Estimated by a model fitted to DFT

Within ML-r²SCAN+rVV10, I4/mmm HfH2(101) with a P6_3/m Nb3S4(11-20) overlayer is found to have a work of separation of 1.5 J/m².
Within ML-r²SCAN+rVV10, Pm-3m ScRh3(111) with a Cmcm Pd3Te2(010) overlayer is found to have a work of separation of 2.8 J/m².
Within ML-r²SCAN+rVV10, Pnma CuSbS2(001) with a Pnma InSbS3(001) overlayer is found to have a work of separation of 0.3 J/m².
Within ML-r²SCAN+rVV10, I4_1/amd Mo2N(100) with a Pa-3 CuS2(110) overlayer is found to have a work of separation of 2.8 J/m².